Machine-learning estimates, not calculations

With estimated r2SCAN+rVV10, we obtain for YP(100) deposited on TmNiSb(110) (remark: this method failed a lab check: work of separation) a work of separation per unit area of 1.43 J/m².

Calculations on Mo₂GaC(0001) deposited on V₅Si₃(101) with estimated r2SCAN+rVV10 yield a work of separation per unit area of 5.07 J/m².

With estimated r2SCAN+rVV10, we obtain for monoclinic HfZrO₄(001) [ferroelectric hafnia (100)] deposited on Zr₃GeO₈(001) a work of separation per unit area of 3.4 J/m².

With estimated r2SCAN+rVV10, we obtain for Pm-3m LaPb3(111) on Pm-3m NiAl(111) a work of separation per unit area of 2.26 J/m².

Calculations on CuGaTe₂(110) deposited on Si₂CN₄(100) with estimated r2SCAN+rVV10 yield a work of separation per unit area of 0.58 J/m².

With estimated r2SCAN+rVV10, we obtain for hexagonal NbN(101̄0) deposited on NiSi₂(110) a work of separation per unit area of 1.59 J/m².

With estimated r2SCAN+rVV10, we obtain for LaZn₅(0001) deposited on Na(110) a work of separation per unit area of 1.24 J/m².

Calculations on CaBr₂(100) deposited on BaS(100) with estimated r2SCAN+rVV10 yield a work of separation per unit area of 0.41 J/m².

Calculations on Cu(100) deposited on Al₄CO₄(110) with estimated r2SCAN+rVV10 (remark: this method failed a lab check: work of separation) yield a work of separation per unit area of 0.77 J/m².

With estimated r2SCAN+rVV10, we obtain for Im-3m Nb(110) on I41/amd HfSiO4(101) (remark: this method failed a lab check: work of separation) a work of separation per unit area of 2.03 J/m².

Calculations on I41md NbAs(101) on P-3m1 PtTe2(0001) with estimated r2SCAN+rVV10 yield a work of separation per unit area of 0.99 J/m².

Calculations on Pm-3m ThTe(110) on Fm-3m Na2Se(110) with estimated r2SCAN+rVV10 (remark: this method failed a lab check: work of separation) yield a work of separation per unit area of 0.74 J/m².

With estimated r2SCAN+rVV10, we obtain for Na(110) deposited on NaErS₂(0001) (remark: this method failed a lab check: work of separation) a work of separation per unit area of 0.63 J/m².

With estimated r2SCAN+rVV10, we obtain for Lu(101̄0) deposited on CoGa₃(111) a work of separation per unit area of 3.11 J/m².

With estimated r2SCAN+rVV10, we obtain for TiTc(100) deposited on Mo₅Si₃(100) a work of separation per unit area of 5.24 J/m².

With estimated r2SCAN+rVV10, we obtain for YNiBi(110) deposited on BeF₂(101̄1) a work of separation per unit area of 0.99 J/m².

Calculations on R-3m GaGeTe(0001) on Immm Sr2PdO3(001) with estimated r2SCAN+rVV10 yield a work of separation per unit area of 0.39 J/m².

With estimated r2SCAN+rVV10, we obtain for Pd₄S(100) deposited on Ba₅Nb₄O₁₅(0001) (remark: this method failed a lab check: work of separation) a work of separation per unit area of 1.16 J/m².

Calculations on Cu₂GeSe₃(010) deposited on Si(100) with estimated r2SCAN+rVV10 yield a work of separation per unit area of 1.69 J/m².

Calculations on Mo(110) on V-terminated V₂AlC(0001) (211 MAX type) with estimated r2SCAN+rVV10 (remark: this method has passed no lab check, and failed one on pairs that react) yield an interface separation energy of 5.88 J/m².

Calculations on Rh(100) deposited on InGaAs₂(100) [zincblende (110)] with estimated r2SCAN+rVV10 (remark: this method failed a lab check: work of separation) yield a work of separation per unit area of 3.23 J/m².

With estimated r2SCAN+rVV10, we obtain for TaP(101) deposited on Zr₅Te₄(110) a work of separation per unit area of 1.54 J/m².

With estimated r2SCAN+rVV10, we obtain for Cu(111) deposited on B₂O₃(011̄1) (remark: this method failed a lab check: work of separation) a work of separation per unit area of 0.38 J/m².

With estimated r2SCAN+rVV10, we obtain for TbTe(100) deposited on GaP(100) (remark: this method failed a lab check: work of separation) a work of separation per unit area of 1.11 J/m².